Estimated by a model fitted to DFT

compound  space group  case  theory  remark  result
cubic O3Y2  Ia-3  Be_{Y}–O_{i} pair  ML-estimated HSE  -  E_bind for neutral pair from neutral constituents (energy cost of separating the pair) 0.99 eV
quartz (O2Si)  P3221  Se_{O}–Cr_{i} pair  ML-HSE  -  E_bind for neutral pair from neutral constituents (energy cost of separating the pair) 0.58 eV
rutile GeO2  -  Sn_{Ge}–H_{i} pair  ML-estimated HSE  -  E_bind for (Sn_{Ge}-H_{i})[+] from Sn_{Ge}[0] + H_{i}[+] (energy cost of separating the pair) 0.01 eV
monoclinic HfO2  -  Mn_{Hf}–Co_{i} pair  surrogate HSE  shallow levels aren't counted  (0/-) level relative to the valence band maximum 3.34 eV
c-In2O3  -  S_{O}–W_{In} pair  estimated HSE  shallow levels aren't counted  (7+/5+) level's depth below the conduction band minimum 2.54 eV
Ge  Fd-3m  Ru migration by the interstitial mechanism, diamond-cubic, charge +1  ML-estimated HSE  -  migration barrier 0.71 eV
wurtzite AlN  P63mc  Mn_{Al}–N_{i} pair  ML-HSE  -  E_bind for (Mn_{Al}-N_{i})[4-] from Mn_{Al}[-] + N_{i}[3-] (energy cost of separating the pair) -0.81 eV
diamond cubic Si  -  Au_{Si}–Ni_{i} pair  ML-estimated HSE  -  E_bind for (Au_{Si}-Ni_{i})[-] from Au_{Si}[-] + Ni_{i}[0] (energy cost of separating the pair) 0.71 eV